Estimated by a model fitted to DFT

{"compound": "I4/mcm CuAl2(101) on P42/mnm TaO2(101)", "method": "surrogate r²SCAN+rVV10", "work of separation [J m-2]": 1.7}
{"compound": "Pm-3m Mg3NF3(100) on Pnnm OsP2(101)", "method": "surrogate r²SCAN+rVV10", "work of separation [J m-2]": 1.3}
{"compound": "TaON(11-1) (P2₁/c)/PbTe(100) (Fm-3m) interface", "method": "surrogate r²SCAN+rVV10", "work of separation [J m-2]": 0.6}
{"compound": "TaMoN(001) (P4/nmm)/BaSnO₃(100) (Pm-3m) interface", "method": "surrogate r²SCAN+rVV10", "remark": "this method failed a lab check: work of separation", "work of separation [J m-2]": 2.4}
{"compound": "Ce(001) on Sn-ended Zr2SnC(0001) (211 MAX structure)", "method": "surrogate r²SCAN+rVV10", "remark": "this method has passed no lab check, and failed one on pairs that react", "work of separation [J m-2]": 2.9}
{"compound": "Fm-3m La(100) on I4/mmm NbGa3(001)", "method": "surrogate r²SCAN+rVV10", "work of separation [J m-2]": 2.8}
{"compound": "C2/m CuAl(001) on P21/c NdS2(100)", "method": "surrogate r²SCAN+rVV10", "remark": "this method failed a lab check: work of separation", "work of separation [J m-2]": 1.4}
{"compound": "Pm-3m TbHg(110) on F-43m AlP(110)", "method": "surrogate r²SCAN+rVV10", "remark": "this method failed a lab check: work of separation", "work of separation [J m-2]": 1.9}
{"compound": "Sn(101) (I4₁/amd)/CdSnP₂(101) (I-42d) interface", "method": "surrogate r²SCAN+rVV10", "remark": "this method failed a lab check: work of separation", "work of separation [J m-2]": 1}
{"compound": "PrMg(100) (Pm-3m)/HfW₂(100) (Fd-3m) interface", "method": "surrogate r²SCAN+rVV10", "work of separation [J m-2]": 3.6}
{"compound": "Ti₂GaN(0001) (P6₃/mmc)/MgPd(111) (Pm-3m) interface", "method": "surrogate r²SCAN+rVV10", "work of separation [J m-2]": 3.6}
{"compound": "YPt₂(110) (Fd-3m)/Sr₃Ti₂O₇(001) (I4/mmm) interface", "method": "surrogate r²SCAN+rVV10", "remark": "this method failed a lab check: work of separation", "work of separation [J m-2]": 1.7}
{"compound": "PtSn₂(110) (Fm-3m)/NaLuS₂(0001) (R-3m) interface", "method": "surrogate r²SCAN+rVV10", "remark": "this method failed a lab check: work of separation", "work of separation [J m-2]": 0.4}
{"compound": "Fm-3m ScSb(100) on Fm-3m LiF(100)", "method": "surrogate r²SCAN+rVV10", "remark": "this method failed a lab check: work of separation", "work of separation [J m-2]": 0.4}
{"compound": "PtGe(001) (Pnma)/LaSF(001) (P4/nmm) interface", "method": "surrogate r²SCAN+rVV10", "remark": "this method failed a lab check: work of separation", "work of separation [J m-2]": 0.8}
{"compound": "Rh(110) (Fm-3m)/RuB₂(110) (Pmmn) interface", "method": "surrogate r²SCAN+rVV10", "work of separation [J m-2]": 4.3}